These calculated values have been blurred a little, so none is exact.

Within the approximate HSE06+SOC approximation, the valence band lineup (ZnTe measured from MgS0.4375Te0.5625) for ZnTe/MgS0.4375Te0.5625 on GaSb(001) takes the value about 0.84 eV.
The valence band lineup (Al0.0625Ga0.9375Sb measured from AlSb) that approximate HSE06+SOC assigns to AlxGa1−xSb (x = 0.0625)/AlSb on GaSb(001) is about 0.5 eV.
The approximate HSE06+SOC data give the valence band lineup (In0.4375Ga0.5625As0.9375P0.0625 measured from In0.5625Al0.4375As) for In0.4375Ga0.5625As0.9375P0.0625/InxAl1−xAs (x = 0.5625) on InP(001) as 0.25 eV.
If you need the valence band lineup (CdS0.8125Se0.1875 measured from ZnS0.25Te0.75) for CdS0.8125Se0.1875/ZnS0.25Te0.75 on InP(001), approximate HSE06+SOC gives about -1.08 eV.
According to approximate HSE06+SOC, the valence band lineup (Ge measured from Zn0.8125Cd0.1875S) for Ge/ZnxCd1−xS (x = 0.8125) on ZnS0.75Te0.25(110) equals 2.3 eV.
According to approximate HSE06+SOC, the valence band lineup (In0.9375Ga0.0625As measured from InAs0.8125P0.1875) for InxGa1−xAs (x = 0.9375)/InAs1−xPx (x = 0.1875) on GaAs0.125Sb0.875(001) equals about -0.05 eV.
What does approximate HSE06+SOC give for the valence band lineup (In0.5Ga0.5As0.3125P0.6875 measured from ZnS0.375Se0.625) of In0.5Ga0.5As0.3125P0.6875/ZnS1−xSex (x = 0.625) on Ge(110)? about 1.0 eV.
